Estimated by a model fitted to DFT

SiC (space group F-43m, No. 216), vacancy-assisted diffusion of substitutional bismuth on silicon sites, 3C, q = -2; estimated r²SCAN; migration barrier 3.73 eV